## orthorhombic ordered YGe0.5Si0.5 (Amm2, No. 38), (010) surface
ML-DFT-r2SCAN results
surface energy: 1.1 J/m²

## monoclinic CaTm2S4 (calcium thulium sulfide) (P2/m, No. 10), (001) surface
ML-DFT-r2SCAN results
surface energy: 0.6 J/m²

## hexagonal InSe (indium selenide) (P63/mmc, No. 194), (10-10) surface
ML-r²SCAN+rVV10 results
surface energy: 0.6 J/m²

## ScMnCoGe2 (P4/nmm), (210) surface
ML-DFT-r2SCAN results
surface energy: 1.4 J/m²

## hexagonal ZrRhSb (zirconium rhodium antimonide) (P63/mmc, No. 194), (10-14) surface
ML-DFT-r2SCAN results
surface energy: 1.0 J/m²

## orthorhombic MgMnTiS4 (magnesium manganese titanium sulfide) (Imma, No. 74), (110) surface
ML-r²SCAN+rVV10 results
surface energy: 0.6 J/m²

## W4N3 (Imm2), (100) surface
ML-DFT-r2SCAN results
surface energy: 2.4 J/m²

## triclinic intermetallic Y5Ti3Mn7Os9 (P1, No. 1), (011) surface
ML-DFT-r2SCAN results
surface energy: 2.1 J/m²

## tetragonal Cd4TeSe2S (I-42m, No. 121), (101) surface
ML-r²SCAN+rVV10 results
surface energy: 0.5 J/m²

## monoclinic intermetallic Nb2Mn3Fe (C2, No. 5), (10-1) surface
ML-DFT-r2SCAN results
surface energy: 2.5 J/m²

## hexagonal LuV4In2W8O18 (P-6m2, No. 187), (10-11) surface
ML-DFT-r2SCAN results
surface energy: 1.4 J/m²

## monoclinic Zr2VTe4 (zirconium vanadium telluride) (C2/m, No. 12), (20-3) surface
ML-r²SCAN+rVV10 results
surface energy: 0.6 J/m²

## orthorhombic intermetallic TiVW2 (Immm, No. 71), (011) surface
ML-DFT-r2SCAN results
surface energy: 3.0 J/m²

## LaZnBi (P63/mmc), (10-12) surface
ML-DFT-r2SCAN results
surface energy: 0.7 J/m²

## tetragonal intermetallic TiPdAl5 (P4/mmm, No. 123), (100) surface
ML-DFT-r2SCAN results
surface energy: 1.4 J/m²

## monoclinic intermetallic Y8Pd2Cu (C2/m, No. 12), (10-2) surface
ML-DFT-PBEsol results
surface energy: 1.2 J/m²